Surrogate-model predictions

I4/mmm In(101) on P63/mmc Tm(10-11) | ML-r²SCAN+rVV10 | work of separation: 2.33 J/m²
trigonal SrMg₂Bi₂(0001) on top of orthorhombic RbO(011) | ML-r²SCAN+rVV10 | work of separation: 0.44 J/m²
hexagonal Ru(0001) on top of hexagonal Pt₂Si₃(0001) | ML-r²SCAN+rVV10 | work of separation: 3.74 J/m²
zircon-type NbBO₄(110) on top of rhombohedral GaF₃(11-20) | ML-r²SCAN+rVV10 | work of separation: 1.59 J/m²
tetragonal CuAl₂(101) on top of rock-salt PaN(111) | ML-r²SCAN+rVV10 | work of separation: 3.15 J/m²
rhombohedral KNdTe₂(10-14) on top of GaSe(0001) [P6₃/mmc] | ML-r²SCAN+rVV10 | work of separation: 0.26 J/m²
β-Ta₂N(11-2-1) on top of antiperovskite Ti₃InN(110) | ML-r²SCAN+rVV10 | work of separation: 4.28 J/m²
orthorhombic ScGe(001) on top of monoclinic Nb₂O₅(100) | ML-r²SCAN+rVV10 (remark: this method failed a lab check: work of separation) | work of separation: 1.71 J/m²
AuCu3-type TmIn₃(100) on top of cubic RuSi(100) | ML-r²SCAN+rVV10 (remark: this method failed a lab check: work of separation) | work of separation: 3.07 J/m²
β′-NbRu(111) on top of orthorhombic AlGaN₂(100) [wurtzite (11-20)] | ML-r²SCAN+rVV10 (remark: this method failed a lab check: work of separation) | work of separation: 3.43 J/m²
hexagonal MoTe₂(0001) on top of rhombohedral NaYS₂(0001) | ML-r²SCAN+rVV10 | work of separation: 0.27 J/m²
β′-TaRu(101) on top of hexagonal Nb₂AlC(10-10) | ML-r²SCAN+rVV10 | work of separation: 3.61 J/m²
Zr(0001) on a Ti-terminated 211 MAX-type Ti₂SnC(0001) substrate | ML-r²SCAN+rVV10 (remark: this method has passed no lab check, and failed one on pairs that react) | work of separation: 3.92 J/m²
Co(0001) on a FeB-type TiSi(001) substrate | ML-r²SCAN+rVV10 (remark: this method has passed no lab check, and failed one on pairs that react) | work of separation: 3.5 J/m²
Fm-3m PtIn2(110) on I4/mmm NbGa3(001) | ML-r²SCAN+rVV10 | work of separation: 2.2 J/m²
cubic Ar(100) on top of monoclinic YNbO₄(010) | ML-r²SCAN+rVV10 | work of separation: 0.16 J/m²
body-centered tetragonal In(101) on top of hexagonal BaAgSb(0001) | ML-r²SCAN+rVV10 (remark: this method failed a lab check: work of separation) | work of separation: 0.82 J/m²
cubic YZn(110) on top of hexagonal Ta₅N₆(10-10) | ML-r²SCAN+rVV10 | work of separation: 3.64 J/m²
α2-Ti₃Al(0001) on top of hexagonal WC(11-20) | ML-r²SCAN+rVV10 | work of separation: 5.79 J/m²
hexagonal PtSb(10-10) on top of AlB2-type YSi₂(10-11) | ML-r²SCAN+rVV10 | work of separation: 1.3 J/m²
orthorhombic HfSi₂(010) on top of trigonal La₂O₃(01-11) | ML-r²SCAN+rVV10 (remark: this method failed a lab check: work of separation) | work of separation: 1.98 J/m²
cubic OsSi(110) on top of orthorhombic SrHfO₃(001) | ML-r²SCAN+rVV10 | work of separation: 1.83 J/m²
B20 PdGa(110) on top of cubic TiN(100) | ML-r²SCAN+rVV10 | work of separation: 1.59 J/m²
La(111) on YTaO4(010) (M′-fergusonite structure) | ML-r²SCAN+rVV10 (remark: this method failed a lab check: a work of adhesion's change between two substrates) | work of separation: 1.22 J/m²
cubic LaSe(100) on top of tetragonal Ta₂Ni(110) | ML-r²SCAN+rVV10 | work of separation: 2.59 J/m²
K(110) on a zircon-type YVO₄(100) substrate | ML-r²SCAN+rVV10 (remark: this method failed a lab check: a work of adhesion's change between two substrates) | work of separation: 0.71 J/m²
CsCl-type LiTl(110) on top of orthorhombic Zr₃AlN(001) | ML-r²SCAN+rVV10 | work of separation: 1.91 J/m²
tetragonal W₅Si₃(100) on top of fcc Pd(100) | ML-r²SCAN+rVV10 | work of separation: 4.14 J/m²
cubic TiN(100) on top of anti-ThCr2Si2-type Gd₂BiO₂(101) | ML-r²SCAN+rVV10 | work of separation: 1.23 J/m²
cubic LiZn(100) on top of hexagonal Sr(0001) | ML-r²SCAN+rVV10 | work of separation: 1.06 J/m²
P6/mmm ThIr5(10-10) on Cmcm YGe(001) | ML-r²SCAN+rVV10 | work of separation: 3.91 J/m²
tetragonal KrF₂(112) on top of cubic PbS(100) | ML-r²SCAN+rVV10 | work of separation: 1 J/m²